Predictions of a model fitted to DFT (not calculations):

Calculations on the (101̄0) face of NaFeO₂ (#194) (from the bulk band edges) with ML-HSE06 hybrid DFT yield an ionization potential of 5.5 eV.
With ML-r2SCAN+U, we obtain for SrAlIO6 (P-31c) a shear modulus μ of 56 GPa.
With ML-HSE06 + SOC, we obtain for the interface of Ge with Ga₀.₄₃₇₅In₀.₅₆₂₅P on a (001) GaAs substrate (remark: this method failed a lab check) a conduction band offset E_c(In₀.₅₆₂₅Ga₀.₄₃₇₅P) − E_c(Ge) of 0.1 eV.
Calculations on non-crystalline HfBON (36.8 at.% Hf, 1.9 at.% B, 30.6 at.% O and 30.6 at.% N) with ML-r2SCAN with HSE06's shift (remark: a learned potential made the glass; this method failed a lab check) yield an estimated Tauc gap of 3.2 eV.
With ML-r2SCAN+rVV10, we obtain for Cs₂LuSn₃P₂S₁₀ (#1) a direction-averaged coefficient of linear thermal expansion (CLTE) at room temperature of 19 ×10⁻⁶ K⁻¹.
With ML-r2SCAN meta-GGA, we obtain for a dilute Si solute in Nd (P63/mmc) a solution energy relative to the elemental solute of -1.0 eV.
With ML-r2SCAN+rVV10, we obtain for C₁₆H₁₄O₅ (#2) a m_e* of 7 m₀.
With ML-HSE06 hybrid DFT, we obtain for samarium replacing barium in BaY₂S₄ (#62) (remark: further charges may be stable; 4f levels left out) a (0/+1) charge transition level above the VBM of 2.7 eV.